# ML estimates (not simulated directly)

Crystal  Method  Remark  Valence band offset of the film with respect to the substrate [eV]
P3221 SiO2(01-11) on Cccm SrGa2Te4(010)  ML-r2SCAN+rVV10 with HSE06 band edges  -  -3.9
orthorhombic gold(III) oxide (010)/orthorhombic molybdenum trioxide (100) heterojunction  ML-r2SCAN+rVV10 with HSE06 band edges  -  1.7
cubic tin telluride (110)/tetragonal CuBS2(101) heterojunction  ML-r2SCAN+rVV10 with HSE06 band edges  -  1.0
cubic zinc sulfide (110)/tetragonal InGaP2(100) [zincblende (110)] heterojunction  ML-r2SCAN+rVV10 with HSE06 band edges  -  -1.1
tetragonal praseodymium oxychloride (001)/trigonal tin disulfide (0001) heterojunction  ML-r2SCAN+rVV10 with HSE06 band edges  4f levels left out  -0.6
monoclinic yttrium tantalate (001)/trigonal silica(01-11) heterojunction  ML-r2SCAN+rVV10 with HSE06 band edges  -  0.6
orthorhombic lanthanum yttrium oxide (100)/monoclinic gadolinium tantalate (001) heterojunction  ML-r2SCAN+rVV10 with HSE06 band edges  4f levels left out  0.5
Fm-3m NaBr(110) on Pnma YF3(111)  ML-r2SCAN+rVV10 with HSE06 band edges  -  3.5
I4/mmm Ba4As2O(001) on P43212 ZnP2(001)  ML-r2SCAN+rVV10 with HSE06 band edges  -  0.7
tetragonal magnesium silicon arsenide (110)/cubic dysprosium oxide (110) heterojunction  ML-r2SCAN+rVV10 with HSE06 band edges  4f levels left out  3.0
cubic manganese sulfide (100)/monoclinic barium bismuthate (010) heterojunction  ML-r2SCAN+rVV10 with HSE06 band edges  -  -0.1
cubic rubidium oxide (110)/cubic zinc telluride (100) heterojunction  ML-r2SCAN+rVV10 with HSE06 band edges  -  -0.2
cubic lead selenide (100)/trigonal barium magnesium niobate (01-11) heterojunction  ML-r2SCAN+rVV10 with HSE06 band edges  -  3.1
Fm-3m KBr(100) on P4/ncc Sr3SiO5(101)  ML-r2SCAN+rVV10 with HSE06 band edges  -  -1.2
cubic strontium selenide (100)/gallium selenide (0001) [P6_3/mmc] heterojunction  ML-r2SCAN+rVV10 with HSE06 band edges  -  0.5
cubic rubidium iodide (100)/hexagonal lithium nitride (10-10) heterojunction  ML-r2SCAN+rVV10 with HSE06 band edges  -  -3.2
rhombohedral cesium oxide (10-14)/trigonal BaMg2Bi2(0001) heterojunction, fit 2  ML-r2SCAN+rVV10 with HSE06 band edges  -  -1.6
P213 OsSi(110) on Pbca PdSe2(001)  ML-r2SCAN+rVV10 with HSE06 band edges  -  0.1
orthorhombic zirconia(100)/rhombohedral RbLuO2(10-14) heterojunction  ML-r2SCAN+rVV10 with HSE06 band edges  -  -0.9
Pmn21 Cu2CdSiS4(010) on P21/c Ba2TiO4(010)  ML-r2SCAN+rVV10 with HSE06 band edges  -  0.9
Pnma LaInO3(110) on Pnna GeAsSe(001)  ML-r2SCAN+rVV10 with HSE06 band edges  -  -0.5
hexagonal manganese telluride (0001)/hexagonal boron nitride (0001) heterojunction  ML-r2SCAN+rVV10 with HSE06 band edges  -  1.0
hexagonal cadmium selenide (10-10)/cubic lithium zinc nitride (110) heterojunction  ML-r2SCAN+rVV10 with HSE06 band edges  -  -0.6
trigonal hafnium disulfide (0001)/tetragonal cadmium germanium arsenide (110) heterojunction  ML-r2SCAN+rVV10 with HSE06 band edges  -  -1.5
R-3c IrF3(10-14) on R-3c Al2O3(01-12), fit 2  ML-r2SCAN+rVV10 with HSE06 band edges  -  2.0
P21/c LaTaO4(100) on P63/mmc MoTe2(0001)  ML-r2SCAN+rVV10 with HSE06 band edges  -  -1.8
tetragonal La2Pd2O5(111)/tetragonal copper gallium sulfide (110) heterojunction  ML-r2SCAN+rVV10 with HSE06 band edges  -  -0.9
R-3 CaPtF6(01-12) on Pnnm FeP2(001)  ML-r2SCAN+rVV10 with HSE06 band edges  -  -2.7
tetragonal silver aluminum sulfide (101)/cubic silicon(100) heterojunction  ML-r2SCAN+rVV10 with HSE06 band edges  -  -1.3
rhombohedral barium hexafluorotitanate (10-10)/hexagonal molybdenum diselenide (0001) heterojunction  ML-r2SCAN+rVV10 with HSE06 band edges  -  -5.3
cubic copper(I) iodide (110)/cubic germanium(100) heterojunction  ML-r2SCAN+rVV10 with HSE06 band edges  -  -0.9
monoclinic tantalum oxynitride (100)/cubic indium oxide (110) heterojunction  ML-r2SCAN+rVV10 with HSE06 band edges  -  0.8